Approximate values from a learned model (not first-principles results)

Crystal  Symmetry  Method  Birefringence (λ = 589 nm)
Li4CdZnIn4Se4S6  P21/m  ML-r²SCAN shifted to the HSE06 gap  0.071
SrHgAt₂  R-3m, no. 166  ML-r²SCAN+rVV10 shifted to the HSE06 gap  0.0128